formula, space group, case, method, remark, result
amorphous Te51La44Zr5 oxide, -, -, ML-r2SCAN+rVV10, a learned potential made the glass, Young's modulus 51.2 GPa
LuBiS3, R3c, Bi self-interstitial (Bi_i), ML-hybrid DFT (HSE06), further charges may be stable, transition level above valence band (0/-1) 2.04 eV
Ba6Sr3TaBi9As2O36(10-10), R-3m, -, ML-DFT (r2SCAN), -, ionization potential 5.21 eV
K2GaAlO4, Pbca, "Ga diffusion via vacancies, ion charge: 2, path: the easiest", ML-r2SCAN on a learned potential's paths, -, migration barrier 1.64 eV
Zr3Zn2SiSnN8, P21/c, -, ML-DD-RSH-CAM with spin-orbit coupling, -, estimated band gap 2.93 eV
Ta6RuTe, Cmcm, -, ML-DFT-PBEsol, -, estimated band gap 0.00 eV
SrAl2Te4, Fddd, N on Te's site, ML-hybrid DFT (HSE06), further charges may be stable, transition level above valence band (0/-1) 0.32 eV
amorphous Ga0.6Ti0.4O1.46N0.16 on GaAs, -, -, ML-r2SCAN with hybrid band edges, a learned potential made the glass; this method failed a lab check, electron barrier 0.86 eV
Ir(001) bonded to rock salt-type CaO(110), -, -, ML-r2SCAN+rVV10, this method failed a lab check, work of separation 2.17 J/m²
Hf2Mg(105), I4/mmm, -, ML-DFT (r2SCAN), -, work function 3.88 eV
Ba2MgGa2P4, Pnma, -, ML-r2SCAN+rVV10, -, bulk modulus 54 GPa
Zr6IrPt, I4/mmm, "Zr/Pt site exchange, charge: 0", ML-DFT (r2SCAN), -, energy to exchange two nearby atoms 1.14 eV
TiV2C3, P-3m1, -, ML-DFT-PBEsol, -, resistivity at 300 K 38.6 μΩ cm
Ac8Zr6V4Cd2C15, I-4, "Ac and Zr on each other's sites, charge: 0", ML-DFT (r2SCAN), -, energy to exchange two nearby atoms 2.30 eV
TiSi2/ZnO(10-10) Schottky contact, -, -, ML-DFT (r2SCAN), -, interface energy -0.30 J/m²
"a-Al2O3–La2O3–SiO2–TiO2 (40.8 mol% Al2O3, 19.2 mol% La2O3, 30.4 mol% SiO2, 9.6 mol% TiO2)", -, -, an ML model of a learned potential, -, density 3.79 g/cm³